| Formula | Space group | Case | Method | Remark | Result |
|---|---|---|---|---|---|
| CsAg2SbSeS3 | Pmn21 | - | ML-r2SCAN, of the electrons alone, at long wavelengths | - | refractive index 2.4 |
| Pm-3m ErMg(100) on Fm-3m PbSe(100) | - | - | ML-r2SCAN+rVV10 | - | shortest distance across 2.7 Å |
| monoclinic Ca4SrP8 | No. 12 | Te substituting for P, growth conditions giving the lowest defect formation energy | ML-r2SCAN with HSE06 band edges | further charges may be stable | formation energy with Fermi level at valence band top (charge -1) 3.2 eV |
| In0.25Al0.1875Ga0.5625As/Al0.6875Ga0.3125As0.6875Sb0.3125 on GaAs(001) | - | - | ML-HSE06+SOC | - | predicted second layer's gap 1.3 eV |
| triclinic GaAuSr3 | No. 1 | - | ML-r2SCAN | - | density 5.0 g/cm³ |
| Al2ZnGa5 | Pbam | - | ML-r2SCAN | - | states at the Fermi level 0.34 per eV per atom |
| monoclinic YCa2NaCl8 | No. 10 | - | ML-r2SCAN+rVV10 shifted to the HSE06 gap | - | efficiency of an ideal solar cell 0.5 μm thick by direct absorption 0 % |
| rhombohedral Pd2CuY4 | No. 166 | - | ML-r2SCAN | - | reflectance (650 nm) 59 % |
| orthorhombic CoNbTa | No. 42 | - | ML-r2SCAN | - | states at Fermi level with spin-orbit coupling 0.9 per eV per atom |
| hexagonal In4Zn4Y2CaSrSi4 | No. 187 | - | ML-r2SCAN | - | unscreened plasma energy of free electrons 3.4 eV |
| Ca3SiSe | Pnma | - | ML-r2SCAN and r2SCAN+rVV10 | - | ionic permittivity 12 |
| trigonal Ti3MnLi2O8 | No. 159 | - | ML-HSE06 | - | reflectance below the gap 0.13 |
| δ-ZnCl2 | - | - | ML-r2SCAN+rVV10 | - | predicted least direct gap 4.6 eV |
| LaPt2Ga | P63/mmc | - | ML-r2SCAN | - | interband ε2 (3 eV) 12 |
| triclinic RuLa4Te5O24 | No. 1 | - | ML-HSE06 | - | lead of parallel spins over the best other order 0 meV per magnetic atom |
| cubic SnNa8As4 | No. 227 | - | ML-r2SCAN+rVV10 | - | Debye temperature of the mean phonon frequency 262 K |
| triclinic Zn2Fe4Sn3 | No. 2 | - | ML-r2SCAN | - | largest spin moment within a sphere 2.8 μB |
| tetragonal In7B8Te4Ir20Pd | No. 127 | - | ML-r2SCAN | - | states at Fermi level with spin-orbit coupling 0.26 per eV per atom |
| monoclinic Ni6Al3Li6P2O20 | No. 10 | - | ML-r2SCAN+U | - | vibrational free energy (100 K) 80 meV/atom |
| hexagonal TiBaN2 | No. 194 | - | ML-r2SCAN | - | density 5.8 g/cm³ |
| B1 BeS | - | - | ML-r2SCAN shifted to the HSE06 gap | - | direct absorption at 589 nm 0 per μm |
| Li2FeO2 | C2/m | (11-3) surface | ML-r2SCAN+U | - | tensile surface stress averaged over directions 1.3 N/m |
| triclinic C12H8ClNO5S | No. 2 | temp. 300 K | ML-r2SCAN | - | lattice thermal conductivity (c) 1.4 W/(m K) |
| monoclinic ZnBaTeO5 | No. 13 | - | ML-r2SCAN | - | distance to the next conduction band 1.1 eV |